# Values estimated by a neural network for possibly hypothetical materials (not simulated directly)

Calculations on Ca6ScMg22 in R3m with ML-r2SCAN meta-GGA yield a predicted bandgap of 0.00 eV.